Predictions of a model fitted to DFT for real and hypothetical materials (not calculations)

compound, symmetry, case, method, remark, result
Hf (0001) on top of VB (111), -, -, ML-r²SCAN+rVV10, this method failed a lab check, ideal work of separation 4.75 J m-2
glassy Al42H38N20 (mass density 1.638 g cm⁻³), -, -, ML-r2SCAN, a learned potential made the glass, low-frequency dielectric constant 6.33
orthorhombic KO (010) on tetragonal BAsO4 (100), -, -, ML-r²SCAN+rVV10 with HSE06 band edges, -, hole barrier from KO into BAsO4 5.09 eV
orthorhombic K2IrCl5·H2O, No. 62, 300 K, ML-r2SCAN, -, isotopically pure lattice thermal conductivity 0.67 W/mK
Sn (100) on top of Mo-terminated SrMoO3 (001), -, -, ML-r²SCAN+rVV10, this method failed a lab check, ideal work of separation 1.18 J m-2
cubic ScNiSb (110) on hexagonal MoSe2 (0001), -, -, ML-r²SCAN+rVV10 with HSE06 band edges, -, hole barrier from ScNiSb into MoSe2 0.92 eV
orthorhombic Nd2HPO2, No. 57, -, ML-r²SCAN+D4, -, heat of formation -2.48 eV per atom
orthorhombic RaBiFeTiO6(1 1 0) surface, No. 26, -, ML-r²SCAN+U, -, ionization potential 5.00 eV